Estimates for ideal, clean interfaces

Within ML-r2SCAN+rVV10, a Zr(0001)/B-terminated ScB2(0001) stack (remark: this method has passed no lab check, and failed one on pairs that react) is found to have an ideal work of separation (W_sep) of 7.86 J/m2.